Crystal; Functional; Remark; Unrelaxed work of separation [J/m²]
W3Rh/a-HfO2 gate stack; ML-DFT (r2SCAN); a learned potential made the glass; 2.73
crystalline Hf3TaN4/a-Al2O3 gate stack, with 2 O/nm² at the interface; ML-DFT (r2SCAN); a learned potential made the glass; 3.10
Ta3Fe/a-Al2O3 gate stack; ML-DFT (r2SCAN); a learned potential made the glass; 3.01
crystalline TaVN2 on amorphous Al2O3 with 4.5 O/nm² between them; ML-DFT (r2SCAN); a learned potential made the glass; 3.52